Estimates for ideal, clean interfaces

Q: What does ML-r2SCAN+rVV10 give for P63/mcm Hf5Ge3(0001) on P63/mmc MnSb(10-11)?
A: The work of separation per unit area is 2.78 J m⁻².

Q: What does ML-r2SCAN+rVV10 give for Fm-3m YPo(100) on P42/mnm IrO2(110)?
A: The work of separation per unit area is 3.56 J m⁻².

Q: What does ML-r2SCAN+rVV10 give for a TaO2(110)/Nb3B2(111) junction?
A: The work of separation per unit area is 3.11 J m⁻².

Q: What does ML-r2SCAN+rVV10 give for a Ti2GaN(10-10)/Ru2B3(10-12) junction?
A: The work of separation per unit area is 3.64 J m⁻².

Q: What does ML-r2SCAN+rVV10 give for a Fe2B(101)/Ba3Nb2O8(01-12) junction (remark: this method failed a lab check: work of separation)?
A: The work of separation per unit area is 0.72 J m⁻².

Q: What does ML-r2SCAN+rVV10 give for Pnnm CuSe2(001) on Pnma SrCO3(001) (remark: this method failed a lab check: work of separation)?
A: The work of separation per unit area is 0.37 J m⁻².

Task: estimate the ML-r2SCAN+rVV10 result for a Rb2Se(111)/Sr4As2O(001) junction.
Answer: work of separation per unit area 0.48 J m⁻²

Task: estimate the ML-r2SCAN+rVV10 result for a PtSi(101)/Zr5Al3C(10-10) junction.
Answer: work of separation per unit area 3.46 J m⁻²

Task: estimate the ML-r2SCAN+rVV10 result for Fm-3m SrF2(110) on Pbam PbZrO3(001).
Answer: work of separation per unit area 1.06 J m⁻²

Task: estimate the ML-r2SCAN+rVV10 result for an Ir3Ge7(100)/SrTiO3(100) junction (remark: this method failed a lab check: work of separation).
Answer: work of separation per unit area 0.98 J m⁻²

Q: What does ML-r2SCAN+rVV10 give for a TiAl3(101)/BiTi8O7(010) junction?
A: The work of separation per unit area is 2 J m⁻².

Task: estimate the ML-r2SCAN+rVV10 result for P6222 NbGe2(10-10) on Pm-3n Mo3Si(100).
Answer: work of separation per unit area 4.27 J m⁻²

Q: What does ML-r2SCAN+rVV10 give for a Rh(100)/BaTe3(100) junction (remark: this method failed a lab check: work of separation)?
A: The work of separation per unit area is 2.72 J m⁻².

Q: What does ML-r2SCAN+rVV10 give for a BeTe(111)B/PbI2(0001) [4H polytype] junction?
A: The work of separation per unit area is 0.11 J m⁻².

Task: estimate the ML-r2SCAN+rVV10 result for P63/mmc Tc(10-11) on P63/mmc Ho(0001).
Answer: work of separation per unit area 4.04 J m⁻²

Task: estimate the ML-r2SCAN+rVV10 result for a Cu2CdSnS4(001)/cubic CdSe(100) junction.
Answer: work of separation per unit area 0.39 J m⁻²

Q: What does ML-r2SCAN+rVV10 give for Ni2B(112) (CuAl2 structure) with a La(001) overlayer (remark: this method has passed no lab check, and failed one on pairs that react)?
A: The interface separation energy is 3.76 J m⁻².

Q: What does ML-r2SCAN+rVV10 give for a HoHg(100)/Ni2Si(100) junction?
A: The work of separation per unit area is 3.99 J m⁻².

Q: What does ML-r2SCAN+rVV10 give for P63/mmc Nb4AlC3(0001) on I-43d Y2C3(100)?
A: The work of separation per unit area is 2.87 J m⁻².

Q: What does ML-r2SCAN+rVV10 give for P63/mmc Co(10-11) on Fm-3m Rb2TeCl6(100) (remark: this method failed a lab check: work of separation)?
A: The work of separation per unit area is 0.46 J m⁻².

Task: estimate the ML-r2SCAN+rVV10 result for a GaAs(111)B/Ge(111) junction.
Answer: work of separation per unit area 1.62 J m⁻²

Q: What does ML-r2SCAN+rVV10 give for a Ta3B2(100)/Ag2BaS2(0001) junction (remark: this method failed a lab check: work of separation)?
A: The work of separation per unit area is 2.47 J m⁻².

Q: What does ML-r2SCAN+rVV10 give for a Cu3Al(021)/Ge(111) junction (remark: this method failed a lab check: work of separation)?
A: The work of separation per unit area is 2.07 J m⁻².

Q: What does ML-r2SCAN+rVV10 give for Fm-3m Al(100) on Fddd Sc2Te3(001) (remark: this method failed a lab check: work of separation)?
A: The work of separation per unit area is 0.63 J m⁻².

Q: What does ML-r2SCAN+rVV10 give for a TiW(111) [bcc (111)]/Cu2HgSiSe4(010) junction (remark: this method failed a lab check: work of separation)?
A: The work of separation per unit area is 2.84 J m⁻².

Task: estimate the ML-r2SCAN+rVV10 result for P63/mmc Ti2AlN(10-10) on Fm-3m Cu(110).
Answer: work of separation per unit area 2.11 J m⁻²

Task: estimate the ML-r2SCAN+rVV10 result for an Ag(100)/Cr3C2(101) junction.
Answer: work of separation per unit area 2.39 J m⁻²

Task: estimate the ML-r2SCAN+rVV10 result for TaN-terminated TaN(10−11) (tungsten carbide structure) with an Al(001) overlayer (remark: this method has passed no lab check, and failed one on pairs that react).
Answer: interface separation energy 3.03 J m⁻²

Task: estimate the ML-r2SCAN+rVV10 result for a LaRh(010)/PrCd(110) junction.
Answer: work of separation per unit area 1.53 J m⁻²

Task: estimate the ML-r2SCAN+rVV10 result for a ScGe(001)/LaMg(111) junction.
Answer: work of separation per unit area 1.92 J m⁻²

Q: What does ML-r2SCAN+rVV10 give for an YH2(110)/Sr2PdO3(001) junction (remark: this method failed a lab check: work of separation)?
A: The work of separation per unit area is 1.8 J m⁻².

Task: estimate the ML-r2SCAN+rVV10 result for a CoGa3(111)/Mo2GaC(0001) junction.
Answer: work of separation per unit area 4.16 J m⁻²